crystal	space group	system	functional	result
ZrLi2Na2O4	No. 12	-	ML-DFT (r2SCAN)	effective hole mass 2.67 m0
NpK2Br4Cl2	No. 12	-	ML-r2SCAN+rVV10	effective hole mass 7.4 m0
ZnInWO4	Imma	-	ML-r2SCAN+U	effective hole mass 3.9 m0
C4H6O7Y	P21	-	ML-r2SCAN+rVV10	effective hole mass 8.3 m0
SnCaF6	No. 149	-	ML-DFT (r2SCAN)	effective hole mass 19.5 m0
Ca2Mg4Pa3Tl9S18	Imm2	-	ML-DFT (r2SCAN)	effective hole mass 0.87 m0
C17H16BrNO3S	No. 2	-	ML-r2SCAN+rVV10	effective hole mass 11.0 m0
TaMgBiO5	No. 14	-	ML-DFT (r2SCAN)	effective hole mass 3.3 m0
Ga6In4Al8Sb9As9	No. 5	-	ML-r2SCAN+rVV10	effective hole mass 0.38 m0
Mo3S7	No. 8	-	ML-r2SCAN+rVV10	effective hole mass 1.37 m0
Fr2Be3S4	Ibam	-	ML-DFT (r2SCAN)	effective hole mass 1.65 m0
Ca3LiSiS3	No. 217	-	ML-DFT (r2SCAN)	effective hole mass 2.54 m0
W3Te2Se4	Cmcm	-	ML-r2SCAN+rVV10	effective hole mass 0.82 m0
BaNi4O8	R-3m	-	ML-r2SCAN+U	effective hole mass 3.3 m0
LiTaSe2	R3m	-	ML-r2SCAN+rVV10	effective hole mass 0.67 m0
Zn5Na2S6	No. 1	carriers: both	ML-HSE06 with spin-orbit coupling where it matters, averaged at 300 K	direction-averaged hole mass from HSE06 1.18 m0